1. Cs3In2P3 (P21/m, No. 11), (100) surface plane: ML-r²SCAN+rVV10 E_vac − E_VBM 2.12 eV
2. Immm CsS(011) on P4/nmm LaCuOSe(102): ML-r²SCAN+rVV10 with HSE06 band edges Ev(film) - Ev(substrate) -0.61 eV
3. Ba2TmReO6 (Fm-3m, No. 225): ML-r2SCAN bulk modulus 160 GPa
4. Sc2Pt2Cu2AgZn (P3m1): ML-r2SCAN shear modulus G 32.1 GPa
5. YTi3 (R-3m, No. 166), (01-12) surface plane: ML-r2SCAN vacuum work function 3.29 eV
6. amorphous Si54V27Al19 oxynitride with 35% N: ML-r2SCAN (remark: a learned potential made the glass) predicted bandgap with tail states 1.96 eV
7. SrCa3Al4Ga4S16 (Ccc2, No. 37), (110) surface plane, from the bulk band edges: ML-r2SCAN E_vac − E_VBM 6.72 eV
8. Rh2ZrAs (I4/mmm, No. 139), (112) surface plane: an ML model of the study of adsorption in HSE06+D4 (starting from r²SCAN's structures) E_ads(S) from HSE06+D4 -2.00 eV
9. CaLiPb (P-62m, No. 189), (30-32) surface plane: ML-r2SCAN E_surf 0.70 J/m2
10. non-crystalline Al–Zn–Sn–O (24.8 at.% Al, 7.6 at.% Zn, 7.6 at.% Sn and 60 at.% O): ML-r2SCAN (remark: a learned potential made the glass) DC dielectric constant 10.7
11. P63/mmc ZrNi3(10-10)/F-43m SiC(110): ML-r²SCAN+rVV10 (remark: this method failed a lab check) separation work 3.80 J/m2
12. Ga19Ge20Si37Te24 glass: ML-r²SCAN+rVV10 (remark: a learned potential made the glass) formation energy E_f 0.06 eV/atom
13. Si0.61La0.27Mg0.12O1.745 glass: ML-HSE06 (remark: a learned potential made the glass) predicted bandgap with tail states 5.75 eV
14. amorphous Ti85Al15 oxynitride with 22% N: an ML model of a learned potential mass density 4.35 g cm⁻³
15. AlV2GeSe10 (C2/c): ML-r²SCAN+rVV10 shear modulus G 14.7 GPa
16. LuGaO2F2 (C2/c, No. 15): ML-r2SCAN high-frequency dielectric constant ε∞ (r2SCAN) 3.19